Estimates, from a fitted model

For each compound: ML-estimated volume per atom [Å³]; ML-estimated energy of formation [eV atom⁻¹]
Ag10H6F3I3NO, 16.96 -0.48
CsCdCO₃F, 16.01 -1.9
InI₅LiOF₄, 26.1 -1.4
CuH₂₄Mn₃NaO₂₄Se₄, 9.98 -1.2
Zn0.5Sn0.5B2Ir2, 12.11 -0.30
CuGeInSe, 21.7 -0.26
Ca3TaAl3Si2O14, 11.99 -3.4
NbC₃, 9.54 -0.13
Ho₆Bi₂Os, 26.9 -0.65
K₃CuH₅C₅BrO₂, 14.82 -0.63
Cd₃S₂Cl₂, 23.8 -1.0
ReH6GeN3O4, 10.25 -0.74
Ce₅Ho₃F, 30.6 -0.62
ErV₄LiO₁₂, 12.99 -2.6
Nb₆Ga₁₁, 16.21 -0.32
SrCrAs₂O₇ [P2₁/c, No. 14], 13.61 -2.1
Pr₄S₃O₁₀F₆, 13.54 -3.1
KBiF₄, 16.07 -2.6
SmHg2, 24.1 -0.55
La₃OsBr₃, 31.9 -1.5
Ca2AuN2F, 15.62 -1.4
KH₃(RhO₃)₂, 11.20 -1.1
Ni₂Eu₂Sn₂Co₂O₁₁, 11.45 -2.1
Co₂Ge₃O₈, 10.63 -1.8